MgWRh6 (space group Fm-3m); ML-r²SCAN; ε2 at 0.75 eV excluding the intraband (Drude) term 61